Compound, Symmetry, Theory, Resistivity at 300 K [μΩ cm]
Ni2Zn2Si, P3m1, ML-r²SCAN, 8.1
Hf6N, "R-3, #148", ML-r²SCAN, 84
Sc5Cu2Bi, "I4/mcm, #140", ML-r²SCAN, 131
BaLa2, "Imma, #74", ML-PBEsol + SOC, 134
Y6Ga2CuTe3Rh4, "P1, #1", ML-r²SCAN, 93
Sr7AcTe8, "Fm-3m, #225", ML-GGA-PBEsol, 30.8
Nb11Si2Ni6B6, "C2/m, #12", ML-r²SCAN, 81
ScMnFeB2, I-4m2, ML-GGA-PBEsol, 24.8
Tb2MgNi6Pt9, "P6/mmm, #191", ML-r²SCAN, 23.5
CaLaIn2PdRh, "Cmmm, #65", ML-r²SCAN, 41.6
SrGa3, P1, ML-r²SCAN, 68
CoIn3, "P42/mnm, #136", ML-GGA-PBEsol, 48